# Surrogate-model predictions for known or invented materials

With ML-r2SCAN+rVV10, we obtain for Rh(111) on MoB2(10−14) (rhombohedral MoB2 structure) (remark: this method failed a lab check) an adhesion work (no more than twice the surface energy of the metal) of 4.37 J/m2.
Calculations on the B-terminated AlB2 (0001)/W (110) interface with ML-r2SCAN+rVV10 (remark: this method failed a lab check) yield an adhesion work (no more than twice the surface energy of the metal) of 5.1 J/m2.
With ML-r2SCAN+rVV10, we obtain for the β-silicon nitride-type Si3N4 (0001)/Cr (110) interface (remark: this method failed a lab check) an adhesion work (no more than twice the surface energy of the metal) of 3.02 J/m2.
Calculations on the GaN (10−10)/Ca (111) interface with ML-r2SCAN+rVV10 (remark: this method failed a lab check) yield an adhesion work (no more than twice the surface energy of the metal) of 1.09 J/m2.
Calculations on Pt(111) on TaSi2(0001) (C40 structure) with ML-r2SCAN+rVV10 (remark: this method failed a lab check) yield an adhesion work (no more than twice the surface energy of the metal) of 4.27 J/m2.
With ML-r2SCAN+rVV10, we obtain for the N-terminated ε-TaN-type TaN (11−21)/Pt (111) interface (remark: this method failed a lab check) an adhesion work (no more than twice the surface energy of the metal) of 3.35 J/m2.
Calculations on the YAlO3 (100)/Pt (111) interface with ML-r2SCAN+rVV10 (remark: this method failed a lab check) yield an adhesion work (no more than twice the surface energy of the metal) of 1.44 J/m2.
With ML-r2SCAN+rVV10, we obtain for the β-gallia-type Ga2O3 (010)/Cr (110) interface (remark: this method failed a lab check) an adhesion work (no more than twice the surface energy of the metal) of 3.04 J/m2.
Calculations on Ba(110) on Li3PO4(110) (lithiophosphate structure) with ML-r2SCAN+rVV10 (remark: this method failed a lab check) yield an adhesion work (no more than twice the surface energy of the metal) of 0.441 J/m2.
With ML-r2SCAN+rVV10, we obtain for the C49-type TiSi2 (010)/Cu3Au (111) interface (remark: this method failed a lab check) an adhesion work (no more than twice the surface energy of the metal) of 2.86 J/m2.
With ML-r2SCAN+rVV10, we obtain for the WSi2 (101)/AgMg (110) interface (remark: this method failed a lab check) an adhesion work (no more than twice the surface energy of the metal) of 2.22 J/m2.
With ML-r2SCAN+rVV10, we obtain for the IrSi (011)/CuZn (110) interface (remark: this method failed a lab check) an adhesion work (no more than twice the surface energy of the metal) of 2.85 J/m2.
Calculations on W(110) on CaTiO3(100) (orthorhombic perovskite structure) with ML-r2SCAN+rVV10 (remark: this method failed a lab check) yield an adhesion work (no more than twice the surface energy of the metal) of 2.05 J/m2.
With ML-r2SCAN+rVV10, we obtain for CuAu(101) on MoB(112) (α-MoB structure) (remark: this method failed a lab check) an adhesion work (no more than twice the surface energy of the metal) of 2.86 J/m2.
With ML-r2SCAN+rVV10, we obtain for the BiOCl (001)/Hf (0001) interface (remark: this method failed a lab check) an adhesion work (no more than twice the surface energy of the metal) of 1.02 J/m2.
With ML-r2SCAN+rVV10, we obtain for the Si-terminated RuSi (111)/Ni (111) interface (remark: this method failed a lab check) an adhesion work (no more than twice the surface energy of the metal) of 3.67 J/m2.